| compound | theory | remark | formation energy relative to the pure elements [eV atom⁻¹] |
|---|---|---|---|
| amorphous Sn62Zn26In12 oxide | ML-r2SCAN+rVV10 | a learned potential made the glass | -1.72 |